Compound; Method; Remark; Work of separation (WoS) [J/m²]
Fm-3m Ca(111) on Pnma CoB(001); ML-r²SCAN+rVV10; this method failed a lab check; 2.90
Pnma YF3(101) on P63/mmc Tm(0001); ML-r²SCAN+rVV10; this method failed a lab check; 1.58
I41/a CaMoO4(112) on R-3m YOF(0001); ML-r²SCAN+rVV10; this method failed a lab check; 0.86
trigonal Ho2O2Se (01-11)/cubic zinc sulfide (110) stack; ML-r²SCAN+rVV10; this method failed a lab check; 0.58
hexagonal tungsten carbide (11-20)/trigonal hafnium diselenide (0001) stack; ML-r²SCAN+rVV10; this method failed a lab check; 1.00
hexagonal Sc5Si3 (10-11)/cubic titanium carbide (100) stack, fit 2; ML-r²SCAN+rVV10; this method failed a lab check; 2.45
trigonal titanium ditelluride (0001)/trigonal barium zincate (01-12) stack; ML-r²SCAN+rVV10; this method failed a lab check; 0.47
Fm-3m MgS(100) on F-43m NbFeSb(100); ML-r²SCAN+rVV10; this method failed a lab check; 1.28
Fm-3m Co2MnGa(100) on Pm-3m CsPbF3(100); ML-r²SCAN+rVV10; this method failed a lab check; 0.98
cubic Cu3VS4 (110)/tetragonal digallium pentatelluride (100) stack, fit 2; ML-r²SCAN+rVV10; this method failed a lab check; 0.47
tetragonal ruthenium dioxide (100)/orthorhombic lead bromide (001) stack; ML-r²SCAN+rVV10; this method failed a lab check; 0.54
tetragonal indium (001)/cubic zinc telluride (110) stack, fit 2; ML-r²SCAN+rVV10; this method failed a lab check; 0.40
tetragonal Na4OI2 (001)/trigonal silica (10-11) stack, fit 2; ML-r²SCAN+rVV10; this method failed a lab check; 0.95
P4/mbm V3B2(100) on Fm-3m Cu(100), fit 3; ML-r²SCAN+rVV10; this method failed a lab check; 3.96
cubic gold (111)/tetragonal Ba2ZrO4 (001) stack; ML-r²SCAN+rVV10; this method failed a lab check; 0.78
Cmc21 Si2N2O(100) on Pm-3m ScF3(100); ML-r²SCAN+rVV10; this method failed a lab check; 2.57
tetragonal titanium aluminide (110)/hexagonal yttrium fluorosulfide (10-10) stack, fit 2; ML-r²SCAN+rVV10; this method failed a lab check; 0.85
tantalum nitride (10-10) (P-6m2)/cubic palladium (110) stack, fit 3; ML-r²SCAN+rVV10; this method failed a lab check; 2.60
R-3m KLuS2(0001) on Pnma PtSi(011); ML-r²SCAN+rVV10; this method failed a lab check; 0.46
tetragonal VNi3 (101)/tetragonal tellurium dioxide (110) stack; ML-r²SCAN+rVV10; this method failed a lab check; 3.89
Fm-3m Pd(111) on P63/mmc C(0001), fit 2; ML-r²SCAN+rVV10; this method failed a lab check; 0.69
P4/nmm WO3(001) on F-43m AlSb(110); ML-r²SCAN+rVV10; this method failed a lab check; 1.03
cubic ruthenium aluminide (110)/orthorhombic SrGd2O4 (001) stack; ML-r²SCAN+rVV10; this method failed a lab check; 1.46
cubic PtSn2 (110)/tetragonal manganese aluminum (101) stack; ML-r²SCAN+rVV10; this method failed a lab check; 2.01